According to ML-hybrid DFT (HSE06), a vacant Cu site (VCu) in tetragonal GaCd₂CuS₄ (I-4, tetragonal) (remark: further charges may be stable) has a (0/-) level's depth below the conduction band minimum of 1.71 eV. At the ML-DFT (r2SCAN) level, trigonal Ga₃In₂Cd₅Sb₅O₅ (P-3m1, trigonal) shows a vibrational contribution to the free energy at 600 K of -173 meV per atom. According to ML-DFT (r2SCAN), Sc9Ge3N5 (I4mm) has a density of 4.48 g/cm3. At the ML-r2SCAN+rVV10 and r2SCAN level, La4N2S3 (C2/c) shows an electron polaron effective mass of 1.74 mₑ. At the ML-DFT (r2SCAN) level, tetragonal Mg₄Rh₃Co (P4/mmm, tetragonal) shows a 400–700 nm absorption cross section per volume of a sphere in water in the small-particle limit of 23.6 μm²/μm³. According to ML-r2SCAN with spin–orbit coupling, MgGeAsP (Cc) has a conduction-band spin-splitting constant α of 0.1246 eV Å. At the ML-r2SCAN+rVV10 level, triclinic C₁₀H₁₀F₂O₄S₂ (P-1, triclinic) shows a T_Debye of 284 K. At the ML-DFT (r2SCAN) level, rhombohedral Ni₄Mn₃ (R-3, rhombohedral) shows a max. atomic moment of 3.65 μ_B. At the ML-r2SCAN+U level, monoclinic Al₄CoB₂O₁₀ (P2₁/c, monoclinic) shows a valence-band separation Ev1 − Ev2 within the VBM spin channel of 0.005 eV. At the ML-DFT (r2SCAN) level, Ba2ScMnO6 (Fm-3m) shows a vibrational contribution to the free energy at 200 K of 41.4 meV per atom. According to ML-r2SCAN with spin–orbit coupling, Ag2HgGeS4 (I-42m) has a spin-orbit-induced spin splitting in the valence band of 0.72 meV. According to ML-DFT (r2SCAN), hexagonal Rh₉La₃Si₂S₃ (P-62m, hexagonal) has a largest principal value of ωp of 3.49 eV.